Machine-learning estimates, not calculations

With estimated HSE06, we obtain for a C_O substitution next to a germanium atom occupying a gallium site in beta-Ga2O3 (C2/m) a fixed-charge binding energy for C_O(0) + Ge_Ga(+1) → C_O–Ge_Ga(+1) of 0.35 eV.